# Predictions of a model fitted to DFT for materials that may not exist (not simulated directly)

barium indium antimonide Ba2In3Sb2 [C2/m, monoclinic] | ML-r²SCAN+rVV10 | wavelength of the dip in R(λ) 570 nm
yttrium titanium selenide Y5TiSe6 [C2/m, monoclinic] | ML-r²SCAN | wavelength of the dip in R(λ) 411 nm
La-Mg-Al compound LaMgAl [Pnma, orthorhombic] | ML-r²SCAN | wavelength of the dip in R(λ) 625 nm
Ti2Pt3Mg2 [R-3m] | ML-r²SCAN | wavelength of the dip in R(λ) 422 nm
Sr2Y2Mg [P-62m] | ML-r²SCAN | wavelength of the dip in R(λ) 511 nm
Y-Co-Ru compound Y5CoRu4 [P4/mmm, tetragonal] | ML-r²SCAN | wavelength of the dip in R(λ) 446 nm
Rh3Pt6Ga7CrTa6 [P-62m, hexagonal] | ML-r²SCAN | wavelength of the dip in R(λ) 572 nm
SrMg2Ga4Ti [P3m1] | ML-r²SCAN | wavelength of the dip in R(λ) 520 nm